crystal & space group & theory & shear modulus of elasticity [GPa] \\
\hline
Ag3Ir2P2 & C2/m & ML-r²SCAN & 36.2 \\
Mg7Zr7Al2Se3S21 & P21/m & ML-r²SCAN & 26.1 \\
GdVFe & R3m & ML-PBEsol & 31.6 \\
K2CuP3S9 & P21/c & ML-r²SCAN & 7.1 \\
Ag2NbO3 & Immm & ML-r²SCAN+rVV10 & 33.0 \\
SiZn2Pd3 & P6/mmm & ML-r²SCAN & 56 \\
Ca3La5Sc2Sn6Pd4 & Pmmn & ML-r²SCAN & 32.3 \\
CaTb3Si8B24 & C2/m & ML-r²SCAN & 125 \\